# Surrogate-model predictions (not calculations)

Within ML-r2SCAN shifted to the HSE06 gap, RbN3 (space group P21/c) is found to have a birefringence at long wavelengths of 0.40. Within ML-r2SCAN shifted to the HSE06 gap, ScNb2Al2VO12 (space group P4nc) is found to have a birefringence at long wavelengths of 0.083. Within ML-r2SCAN shifted to the HSE06 gap, BeSiSb2 (space group I-42d) is found to have a birefringence at long wavelengths of 0.028. Within ML-r2SCAN+rVV10 shifted to the HSE06 gap, VHSeTe (space group R3m) is found to have a birefringence at long wavelengths of 0.47. Within ML-r2SCAN shifted to the HSE06 gap, BaCa2Cu3B4O12 (space group P-1) is found to have a birefringence at long wavelengths of 0.177. KBaPaO4 (space group I4mm) was studied in ML-r2SCAN shifted to the HSE06 gap with spin–orbit coupling, where its birefringence at long wavelengths equals 0.076. Sr7Sc7Cl34 (space group C2/m) was studied in ML-r2SCAN shifted to the HSE06 gap, where its birefringence at long wavelengths equals 0.32. Within ML-r2SCAN+U shifted to the HSE06 gap, Ni2GeSbO6 (space group P1) is found to have a birefringence at long wavelengths of 0.088.